Machine-learning estimates (not first-principles results)

ML-r2SCAN meta-GGA predicts that LaMn4Ti5 (space group #123) has an ε_2^inter(3 eV) of 18.8.
ML-r2SCAN meta-GGA predicts that Ag4Y3Sr (space group #123) has an ε_2^inter(3 eV) of 6.82.